- SrPt(BO3)2 in R-3: ML-r2SCANh static dielectric constant κ 8